Q: What does ML-r2SCAN+rVV10 give for amorphous lanthanum germanium boron oxynitride (Ge/(La+Ge+B) = 0.07, B/(La+Ge+B) = 0.04, N/(N+O) = 0.63) (remark: a learned potential made the glass)?
A: The modulus of elasticity in tension is 66 GPa.

Q: What does ML-r2SCAN+rVV10 give for a-Ti0.78B0.18Zr0.04O1.91 (remark: a learned potential made the glass)?
A: The modulus of elasticity in tension is 112 GPa.

Task: estimate the ML-r2SCAN+rVV10 result for a-Hf0.59Ta0.28Te0.07Sr0.06O2.08 (remark: a learned potential made the glass).
Answer: modulus of elasticity in tension 116 GPa

Task: estimate the ML-r2SCAN+rVV10 result for a-Ge0.61Zn0.23W0.16O1.93 (remark: a learned potential made the glass).
Answer: modulus of elasticity in tension 51.4 GPa